Output of a DFT surrogate for real and hypothetical materials (not first-principles results)

Crystal; Functional; Remark; Work of adhesion Wad for rigid separation [J m-2]
Ti₃Ag in contact with a-HfSiO₄, with 4.5 O/nm² at the interface; ML-r²SCAN; a learned potential made the glass; 2.1
AuCr on amorphous ZrO2; ML-r²SCAN; a learned potential made the glass; 1.6
PbAg in contact with a-ZrO₂, with 2 O/nm² at the interface; ML-r²SCAN; a learned potential made the glass; 1.6
MoOs in contact with a-HfO₂; ML-r²SCAN; a learned potential made the glass; 2.8
crystalline Mo3TiC4 on amorphous ZrO2; ML-r²SCAN; a learned potential made the glass; 1.4
Sc₃Si in contact with a-HfSiO₄; ML-r²SCAN; a learned potential made the glass; 3.1
PtHf in contact with a-ZrO₂, with 4.5 O/nm² at the interface; ML-r²SCAN; a learned potential made the glass; 4.4
PtTl in contact with a-Al₂O₃; ML-r²SCAN; a learned potential made the glass; 0.3
W3Ru on amorphous Al2O3; ML-r²SCAN; a learned potential made the glass; 2.3
CoGa in contact with a-HfSiO₄, with 2 O/nm² at the interface; ML-r²SCAN; a learned potential made the glass; 0.9
Nb₃Ru in contact with a-Al₂O₃; ML-r²SCAN; a learned potential made the glass; 2.7
crystalline Os₃ScN₄ in contact with a-HfO₂; ML-r²SCAN; a learned potential made the glass; 2.3
ReRh on amorphous ZrO2; ML-r²SCAN; a learned potential made the glass; 2.0
Ba₃W in contact with a-ZrO₂; ML-r²SCAN; a learned potential made the glass; 2.9
Ta₃Re in contact with a-ZrO₂, with 7 O/nm² at the interface; ML-r²SCAN; a learned potential made the glass; 3.3
crystalline La in contact with a-Al₂O₃; ML-r²SCAN; a learned potential made the glass; 3.5
crystalline Ni₃W in contact with a-HfSiO₄, with 2 O/nm² at the interface; ML-r²SCAN; a learned potential made the glass; 1.6
crystalline Mg₃Ru in contact with a-HfO₂, with 7 O/nm² at the interface; ML-r²SCAN; a learned potential made the glass; 3.4
crystalline ZrNi in contact with a-HfO₂, with 2 O/nm² at the interface; ML-r²SCAN; a learned potential made the glass; 3.8
Fe₃Sb in contact with a-HfO₂; ML-r²SCAN; a learned potential made the glass; 0.3
crystalline TaTiC₂ in contact with a-Al₂O₃; ML-r²SCAN; a learned potential made the glass; 1.2
crystalline MoAlN₂ in contact with a-HfO₂, with 2 O/nm² at the interface; ML-r²SCAN; a learned potential made the glass; 3.9
largely disordered Sc₃Pd in contact with a-HfSiO₄, with 2 O/nm² at the interface; ML-r²SCAN; a learned potential made the glass; 3.4
CdW in contact with a-ZrO₂; ML-r²SCAN; a learned potential made the glass; 0.8
crystalline MoWN2 on amorphous Al2O3; ML-r²SCAN; a learned potential made the glass; 1.9
InW on amorphous Al2O3; ML-r²SCAN; a learned potential made the glass; 0.5
AlTi in contact with a-HfSiO₄, with 2 O/nm² at the interface; ML-r²SCAN; a learned potential made the glass; 1.8
IrLu in contact with a-ZrO₂; ML-r²SCAN; a learned potential made the glass; 3.8
LaPt on amorphous SiO2; ML-r²SCAN; a learned potential made the glass; 1.9
AlAu in contact with a-Al₂O₃; ML-r²SCAN; a learned potential made the glass; 1.6
crystalline Al₃V in contact with a-Al₂O₃, with 4.5 O/nm² at the interface; ML-r²SCAN; a learned potential made the glass; 1.8
Ti₃Mo in contact with a-HfSiO₄; ML-r²SCAN; a learned potential made the glass; 2.9